Within ML-r2SCAN with HSE06's shift, boron aluminum silicon oxynitride glass (Al/(B+Al+Si) = 0.44, Si/(B+Al+Si) = 0.04, N/(N+O) = 0.39) (remark: a learned potential made the glass; this method failed a lab check) is found to have a predicted Tauc gap of 5.12 eV.
Na2Be3Co2Pt2CO9 (No. 91) was studied in ML-r²SCAN, where its predicted E_g equals 1.61 eV.
Ba8P3NF4 (No. 6) was studied in ML-HSE, where its predicted E_g equals 1.71 eV.
the PtCoO2(0001)/InSb(111)A interface was studied in ML-r2SCAN+rVV10 with HSE06 band edges (remark: this method failed a lab check), where its electron barrier height equals -0.09 eV.